Provenance: each value below was estimated by a machine-learned model emulating the named method, and none was calculated or measured. Some random noise has been added.

Going by estimated r2SCAN, the minimum segregation energy (interface minus semiconductor interior, at the most favourable site) for one N atom in an interstitial position at the interface that silicon(100) forms with scandium monogermanide (CrB type) (remark: an idealized interface) should be -2.45 eV.
For reference, the estimated r2SCAN segregation energy (best interface site versus semiconductor bulk, negative values favour pile-up) for Ta at an interstitial site located at the SiGe(100)/NbGa3 (relaxed from COD 8107412) boundary (remark: an idealized interface) is -2.45 eV.
The table lists the estimated r2SCAN best-site segregation energy for Ga at a site normally held by Si at the silicon(111) face beneath a layer of Er5Si3 (remark: an idealized interface) as -1.3 eV.
Turning to substitutional Sn located at the germanium(100)/TaNi2Ga boundary (remark: an idealized interface), the estimated r2SCAN segregation energy (minimum dopant energy over interface sites minus its energy within the semiconductor) amounts to 0.1 eV.
For an interstitial Au atom at the interface of trimolybdenum silicide on silicon(111) (remark: an idealized interface), the interface segregation energy (lowest-energy interface site minus semiconductor bulk site) at the estimated r2SCAN level of theory is about -2.0 eV.
Result for the Y3Si5/germanium(100) heterointerface hosting substitutional S (remark: an idealized interface), estimated r2SCAN level, bulk-to-interface segregation energy: about -4.2 eV.
Within the estimated r2SCAN approximation, the best-site segregation energy for an interstitial Cu atom at the interface of germanium(110) with an overlayer of zirconium monosilicide (remark: an idealized interface) takes the value about -1.57 eV.
Q: What is the estimated r2SCAN segregation energy (energy change on moving the dopant from inside the semiconductor to its most stable interface site) for the Ru_i defect in the interfacial region of bismuth/germanium(111) (remark: an idealized interface)? A: about -1.5 eV.
Going by estimated r2SCAN, the minimum segregation energy (interface minus semiconductor interior, at the most favourable site) for a single Bi atom replacing Si at the interface of niobium diboride on silicon(110) (remark: an idealized interface) should be -1.6 eV.
In this work, the best-site segregation energy (interface minus semiconductor interior) for a single Co interstitial at the interface of Gd3Si5 on SiGe(100) (remark: an idealized interface) at the estimated r2SCAN level is -2.6 eV.
For the Pt interstitial at the interface that silicon(100) forms with Ga0.7La0.3O1.5 (remark: an idealized interface; a learned potential made the glass), the interfacial segregation energy (energy at the preferred interface site, taking the semiconductor interior as zero) expected from estimated r2SCAN is -0.1 eV.
Here the energy of segregation (dopant at the optimal interface site minus dopant in the semiconductor) for a substitutional P atom at the buried interface of dinickel silicide (Co2Si type)-covered germanium(110) (remark: an idealized interface) is given by estimated r2SCAN as about -1.8 eV.
The estimated r2SCAN data give the energy of segregation (dopant at the optimal interface site minus dopant in the semiconductor) for a single Sc interstitial at the boundary between silicon(100) and a film of AlO1.29N0.14 (remark: an idealized interface; a learned potential made the glass) as -2.5 eV.
The estimated r2SCAN result for the segregation energy per atom (most stable interface position minus a position inside the semiconductor) of the Pt_i defect in the interfacial region of niobium dihydride (relaxed from COD 9009022)/silicon(110) (remark: an idealized interface) is about -2.6 eV.
The estimated r2SCAN data give the interface segregation energy (referenced to the dopant inside the semiconductor, negative if the best interface site attracts it) for Te substituting for Si sitting between the Nb3Rh film and the SiGe(110) surface (remark: an idealized interface) as -2.4 eV.
